Approximate values: calculated results with some random noise added.

This section concerns substitutional C on Ge or Si sites at the Ge/Si(001) interface (1.69 × 10¹⁴ atoms per square centimeter), whose energy change on moving the impurity from bulk silicon to the interface in approximate HSE06 is about 0.0 eV.
For reference, the approximate HSE06 bulk-to-interface segregation energy ΔE_seg (GaAs bulk reference) for As- or P-site S at the In0.5Ga0.5P-on-GaAs(001) interface (1.56 × 10¹⁴ atoms per square centimeter) is -0.18 eV.
The approximate r2SCAN number for the energy change on moving the impurity from bulk silicon to the interface of substitutional Be on Ge or Si sites at the Si0.75Ge0.25/Si(001) interface (0.84 × 10¹⁴ atoms per square centimeter) (remark: the alloy is an ordered stand-in) is about -0.32 eV.
Q: What is the approximate r2SCAN bulk-to-interface segregation energy ΔE_seg (GaAs bulk reference) for interstitial hydrogen at the interface of GaAs grown on (001)-oriented germanium (0.78 × 10¹⁴ atoms per square centimeter) (remark: another sort of site lies lower)? A: -0.55 eV.
What does approximate r2SCAN give for the bulk-to-interface segregation energy ΔE_seg (In0.5Ga0.5As bulk reference) of As- or P-site N at the In0.5Ga0.5As-on-InP(001) interface (1.43 × 10¹⁴ atoms per square centimeter)? about -0.1 eV.
The approximate r2SCAN functional places the energy change on moving the impurity from bulk germanium to the interface for the Na interstitial at the interface between the Ge layer and the underlying Si0.25Ge0.75(001) (1.59 × 10¹⁴ atoms per square centimeter) (remark: the alloy is an ordered stand-in) at 0.03 eV.
Here the energy change on moving the impurity from bulk germanium to the interface for Cu as an interstitial at the interface of Ge on Si(110) (0.8×10¹⁴ per cm²) (remark: another sort of site lies lower) is given by approximate r2SCAN as -0.38 eV.
The approximate HSE06 data give the bulk-to-interface segregation energy ΔE_seg (GaSb bulk reference) for Mg replacing Ga at the interface between InAs and the GaSb(001) substrate (1.33 × 10¹⁴ atoms per square centimeter) as about 0.0 eV.
The short answer is that the approximate r2SCAN bulk-to-interface segregation energy ΔE_seg (In0.5Al0.5As bulk reference) for F as an interstitial at the interface of In0.5Al0.5As on In0.5Ga0.5As(001) (0.72×10¹⁴ per cm²) is about -0.03 eV.
Evaluating the energy change on moving the impurity from bulk germanium to the interface for substitutional Zn on Ge or Si sites at the Ge/Si(110) interface (0.8 × 10¹⁴ atoms per square centimeter) with approximate r2SCAN gives 0.03 eV.
In the case of substitutional Te on Ge or Si sites at the Ge/Si(110) interface (1.59 × 10¹⁴ atoms per square centimeter), the energy change on moving the impurity from bulk germanium to the interface from approximate r2SCAN is 0.08 eV.
Approximate HSE06 | Ga- or In-site Cd at the In0.5Ga0.5As-on-InP(001) interface (1.43 × 10¹⁴ atoms per square centimeter) | bulk-to-interface segregation energy ΔE_seg (InP bulk reference) | about -0.40 eV
